Compound  Symmetry  Functional  Bulk elastic modulus [GPa]
Co1 In1 Y4  I4/mcm, tetragonal  ML-DFT-PBEsol  56